Machine-learning estimates, not calculations

According to estimated hybrid DFT (HSE06), a P–C defect pair (P(Si)–C(Si)) in c-Si has a binding energy Eb (neutral pair from neutral constituents, energy cost of separating the pair) of -0.09 eV.

At the ML-predicted hybrid DFT (HSE06) level, a H–Sc defect pair (H(i)–Sc(Al)) in alpha-Al2O3 shows a binding energy Eb (neutral pair from neutral constituents, energy cost of separating the pair) of 0.25 eV.

At the ML-hybrid DFT (HSE06) level, a K–Sr defect pair (K(i)–Sr(Si)) in alpha-quartz SiO2 (P3221) shows a binding energy Eb (EF at midgap, energy cost of separating the pair) of 2.72 eV.

According to ML-hybrid DFT (HSE06), a Cl–O defect pair (Cl(i)–O(As)) in zinc-blende GaAs has a binding energy Eb (neutral pair from neutral constituents, energy cost of separating the pair) of 2.08 eV.

At the surrogate hybrid DFT (HSE06) level, a Fe–Sn defect pair (Fe(i)–Sn(Hf)) in monoclinic HfO2 (remark: shallow levels aren't counted) shows a triple donor level (3+/2+) above Ev of 1.82 eV.

According to ML-hybrid DFT (HSE06), a vacancy–Fe defect pair (Va(Zn)–Fe(Zn)) in zinc-blende ZnS (F-43m) has a binding energy Eb (neutral pair from neutral constituents, energy cost of separating the pair) of 0.32 eV.

According to surrogate hybrid DFT (HSE06), a defect pair of Si-site vanadium and C-site Sn in 4H-SiC has a binding energy Eb (EF at the VBM, energy cost of separating the pair) of 0.72 eV.

At the ML-predicted DFT (r2SCAN) level, vacancy-mediated C diffusion on the O sublattice in bixbyite In2O3 (neutral charge state) shows a migration barrier of 1.94 eV.

According to ML-predicted hybrid DFT (HSE06), a Na–N defect pair (Na(i)–N(O)) in β-Ga2O3 (C2/m) has a binding energy Eb (neutral pair from neutral constituents, energy cost of separating the pair) of 2.24 eV.

At the ML-hybrid DFT (HSE06) level, Ge on Ga's site next to interstitial Be in wurtzite GaN (P63mc) shows a binding energy Eb ((Ge(Ga)–Be(i))¹⁺ formed from Ge(Ga)¹⁺ + Be(i)²⁺ + 2 e⁻, energy cost of separating the pair) of 0 eV.

According to ML-predicted hybrid DFT (HSE06), a Se–C defect pair (Se(As)–C(Al)) in zinc-blende AlAs has a binding energy Eb (EF at the CBM, energy cost of separating the pair) of 1.23 eV.

According to ML-hybrid DFT (HSE06), Be on Y's site next to a vacancy of O in cubic Y2O3 (Ia-3) (remark: shallow levels aren't counted) has a transition level (1-/3-) above Ev of 5.45 eV.

At the ML-hybrid DFT (HSE06) level, Au on C's site next to interstitial Ni in C (Fd-3m) (remark: shallow levels aren't counted) shows an acceptor level (0/1-) above Ev of 2.58 eV.

According to ML-predicted DFT (r2SCAN), Au hopping between interstitial positions in tetragonal ZrO2 (1+ charge state) has a migration barrier of 1.5 eV.

According to ML-predicted hybrid DFT (HSE06), a N–F defect pair (N(i)–F(S)) in 2H-MoS2 (P63/mmc) has a binding energy Eb ((F(S)–N(i))¹⁻ formed from F(S)⁰ + N(i)¹⁻, energy cost of separating the pair) of 1.11 eV.

At the ML-predicted hybrid DFT (HSE06) level, an O–vacancy defect pair (O(i)–Va(In)) in InGaZnO4 (P2/m) (ordered alloy) (remark: shallow levels aren't counted) shows a double donor level (2+/1+) above Ev of 0.43 eV.

According to ML-hybrid DFT (HSE06), a Sn–O defect pair (Sn(Ga)–O(As)) in CuAu-I ordered In0.5Ga0.5As (P-4m2) (ordered alloy) has a binding energy Eb ((O(As)–Sn(Ga))²⁺ formed from O(As)¹⁺ + Sn(Ga)¹⁺, energy cost of separating the pair) of -0.33 eV.

According to ML-predicted hybrid DFT (HSE06), a Li–Bi defect pair (Li(i)–Bi(Ge)) in diamond-cubic Ge (remark: shallow levels aren't counted) has a transition level (2+/0) above Ev of 0.58 eV.

According to estimated hybrid DFT (HSE06), a Mn–As defect pair (Mn(Ge)–As(Ge)) in tetragonal GeO2 has a binding energy Eb ((As(Ge)–Mn(Ge))²⁺ formed from As(Ge)¹⁺ + Mn(Ge)¹⁺, energy cost of separating the pair) of -0.17 eV.

At the ML-hybrid DFT (HSE06) level, As on O's site next to Hf on Si's site in Si2N2O (Cmc21) shows a binding energy Eb ((As(O)–Hf(Si))²⁺ formed from As(O)²⁺ + Hf(Si)⁰, energy cost of separating the pair) of 1.04 eV.

According to ML-predicted hybrid DFT (HSE06), a Sn–Mn defect pair (Sn(Al)–Mn(Al)) in w-AlN has a binding energy Eb ((Mn(Al)–Sn(Al))⁰ formed from Mn(Al)¹⁻ + Sn(Al)¹⁺, energy cost of separating the pair) of 0.61 eV.

According to estimated hybrid DFT (HSE06), Pd hopping between interstitial positions in rutile SnO2 (1+ charge state) has a migration barrier of 0.32 eV.

According to ML-estimated DFT (r2SCAN), Zr hopping between interstitial positions in ordered zinc-blende Si0.5Ge0.5 (2+ charge state) has a migration barrier of 1.93 eV.

At the ML-predicted hybrid DFT (HSE06) level, a Be–Ti defect pair (Be(i)–Ti(Si)) in β-Si3N4 (remark: shallow levels aren't counted) shows a donor level (1+/0) above Ev of 3.39 eV.

At the estimated hybrid DFT (HSE06) level, a N–Sn defect pair (N(i)–Sn(Ca)) in CaF2 (Fm-3m) (remark: shallow levels aren't counted) shows a triple acceptor level (2-/3-) above Ev of 8.85 eV.

At the ML-estimated DFT (r2SCAN) level, Ru migration by the interstitial mechanism in ZnO (P63mc) (wurtzite, charge +3) shows a migration barrier of 1.15 eV.

At the ML-estimated hybrid DFT (HSE06) level, As on P's site next to Si on In's site in zinc-blende InP (F-43m) shows a binding energy Eb (EF at the CBM, energy cost of separating the pair) of 0.04 eV.

At the ML-hybrid DFT (HSE06) level, a Te–La defect pair (Te(O)–La(Zr)) in ordered Hf0.5Zr0.5O2 (Pc) (ordered alloy) (remark: shallow levels aren't counted) shows a transition level (1+/1-) above Ev of 2.23 eV.